Estimates from a network trained on simulations for real and hypothetical materials:

When monolayer SnS on TiS2 is calculated with ML-r2SCAN+rVV10, the ideal work of separation (unrelaxed) is 0.40 J/m².
We ran ML-r2SCAN+rVV10 on rhombohedral Li6 Se6 U1 (R-3m, no. 166) (remark: without LO-TO splitting) and found that its highest phonon wavenumber at q = 0 (without LO–TO splitting) is 375 cm-1.
When S on the Cl site in monoclinic Al1 Cl6 I1 (P21, no. 4) is calculated with ML-r2SCAN+rVV10 with HSE06 band edges (remark: further charges may be stable), the (0/1-) level relative to the valence band maximum is 1.83 eV.
We ran ML-r²SCAN on TeS (P42/m) and found that its high-frequency dielectric constant is 9.6.
We ran ML-r²SCAN on monoclinic B8 Sb4 Ti15 Y5 (Cm, no. 8) and found that its enthalpy of formation is -0.62 eV per atom.
When a neutral vacancy on the Se sublattice in orthorhombic Ge1 Pt1 Se1 (Pbcm, no. 57) (Se-rich) is calculated with ML-r²SCAN, the E_f is 3.14 eV.
We ran ML-r2SCAN+rVV10 on SrCuAs (10-10) with a W2C (101) overlayer (remark: this method failed a lab check) and found that its work of separation is 2.38 J/m².
When P4/nmm WO3(001) on Pbca HfO2(001), fit 3 is calculated with ML-r2SCAN+rVV10 with HSE06 band edges, the valence-band edge of WO3 above that of HfO2 is -0.46 eV.
We ran ML-r²SCAN on monoclinic Ba7 O29 S3 Si9 Sr7 (P21/m, no. 11) (remark: without LO-TO splitting) and found that its highest phonon wavenumber at q = 0 (without LO–TO splitting) is 1064 cm-1.
We ran ML-r²SCAN on the (1 0 0) tetragonal Ca1 O1 surface (I41md, no. 109) and found that its VBM depth below vacuum is 4.05 eV.
When the (0001) surface of Gd2O2Se (P-3m1) is calculated with ML-r²SCAN, the E_surf is 1.00 J/m².
When Ni3Sn4 on BeTe(001) is calculated with ML-r²SCAN, the interfacial energy γ is 0.87 J/m².